Estimates from a network trained on simulations for possibly hypothetical materials (not first-principles results):

Calculations on Pd(111) on top of BaWO$_4$(001) with ML-r²SCAN+rVV10 with HSE06 band edges yield an electron barrier of 2.66 eV. Calculations on Hf$_2$Ga$_3$ on a CdTe(001) substrate with ML-r²SCAN with HSE06 band edges (remark: this method failed a lab check) yield an electron barrier of 0.49 eV.